Output of a DFT surrogate for possibly hypothetical materials:

ML-r2SCAN+rVV10 predicts that NpTlRe3Se2F16 (P2_1/m) has a hole mass of 13.6 m0.

ML-r2SCAN+rVV10 gives C12H12N4O3 (P-1) a hole mass of 8.5 m0.

ML-r2SCAN predicts that DySBr (P21/c) has a hole mass of 1.05 m0.

ML-r2SCAN+rVV10 predicts that Si6HgTeS14 (P-1) has a hole mass of 4.1 m0.

ML-r2SCAN predicts that Ba3Sr3Cu6Se6Cl4F2 (P4mm) has a hole mass of 1.33 m0.

ML-r2SCAN predicts that CeAcO2Te (I4mm) has a hole mass of 23.7 m0.

ML-r2SCAN+U+rVV10 predicts that K3In3ScBr8 (P2_13) has a hole mass of 5.4 m0.

ML-r2SCAN predicts that Pr3Sb5O12 (I-43m) has a hole mass of 7.4 m0.

ML-r2SCAN+rVV10 gives SrAsTe (Pnma) a hole mass of 0.69 m0.

ML-r2SCAN gives Sm(OH)2Br (Pmm2) a hole mass of 1.19 m0.

ML-r2SCAN+rVV10 gives CaNiNBr (R-3m) a hole mass of 2.98 m0.

ML-r2SCAN+U predicts that Mg2CrTi2O8 (P2_1/c) has a hole mass of 5.5 m0.